Machine-learning estimates (not first-principles results):

According to ML-r²SCAN+rVV10 with HSE06 band edges, the NiWO4(120) (P2/c)/SnSe(100) (Pnma) heterointerface has a VBO (NiWO4 − SnSe) of -2.67 eV.

At the ML-r²SCAN+rVV10 with HSE06 band edges level, Fddd Sc2Se3(111) on I-42d ZnSnP2(110) shows a VBO (Sc2Se3 − ZnSnP2) of -0.24 eV.

At the ML-r²SCAN+rVV10 with HSE06 band edges level, the Bi4Ge3O12(100) (I-43d)/Sb2TeSe2(0001) (R3m) heterointerface shows a VBO (Bi4Ge3O12 − Sb2TeSe2) of -2.60 eV.

At the ML-r²SCAN+rVV10 with HSE06 band edges level, the Ag2GeS3(110) (Cmc2_1)/AlN(11-20) (P6_3mc) heterointerface shows a VBO (Ag2GeS3 − AlN) of 1.43 eV.

At the ML-r²SCAN+rVV10 with HSE06 band edges level, the HfZrO4(101) (P-1) [baddeleyite (-101)]/CaZn2P2(0001) (P-3m1) heterointerface shows a VBO (HfZrO4 − CaZn2P2) of -3.26 eV.

According to ML-r²SCAN+rVV10 with HSE06 band edges, the CaCO3(10-14) (R-3c)/LaAsTe(100) (Pnma) heterointerface has a VBO (CaCO3 − LaAsTe) of -4.53 eV.

According to ML-r²SCAN+rVV10 with HSE06 band edges, the ZnS(110) (F-43m)/MoSe2(0001) (P6_3/mmc) heterointerface has a VBO (ZnS − MoSe2) of -1.37 eV.

According to ML-r²SCAN+rVV10 with HSE06 band edges, the BaTiO3(010) (Amm2)/PbTiO3(100) (P4mm) heterointerface has a VBO (BaTiO3 − PbTiO3) of -1.21 eV.

At the ML-r²SCAN+rVV10 with HSE06 band edges level, the La2O3(0001) (P-3m1)/KMgF3(100) (Pm-3m) heterointerface shows a VBO (La2O3 − KMgF3) of 3.17 eV.

According to ML-r²SCAN+rVV10 with HSE06 band edges, the BiOCl(001) (P4/nmm)/AgGaTe2(101) (I-42d) heterointerface has a VBO (BiOCl − AgGaTe2) of -3.13 eV.

At the ML-r²SCAN+rVV10 with HSE06 band edges level, the SrF2(110) (Fm-3m)/RbSmO2(0001) (R-3m) heterointerface (remark: 4f levels left out) shows a VBO (SrF2 − RbSmO2) of -5.64 eV.

At the ML-r²SCAN+rVV10 with HSE06 band edges level, Pm-3m KTaO3(100) on Pm-3m KMgF3(100) shows a VBO (KTaO3 − KMgF3) of 2.36 eV.

At the ML-r²SCAN+rVV10 with HSE06 band edges level, the ZnTe(110) (F-43m)/MgGeAs2(001) (I-42d) heterointerface shows a VBO (ZnTe − MgGeAs2) of -0.09 eV.

At the ML-r²SCAN+rVV10 with HSE06 band edges level, the YAlO3(100) (Pnma)/MgAl2O4(110) (Fd-3m) heterointerface shows a VBO (YAlO3 − MgAl2O4) of -0.07 eV.

According to ML-r²SCAN+rVV10 with HSE06 band edges, the Y2GeO5(110) (C2/c)/GaO2H(100) (Pnma) heterointerface has a VBO (Y2GeO5 − GaO2H) of 0.58 eV.

According to ML-r²SCAN+rVV10 with HSE06 band edges, the CdF2(110) (Fm-3m)/PbS(100) (Fm-3m) heterointerface has a VBO (CdF2 − PbS) of -4.55 eV.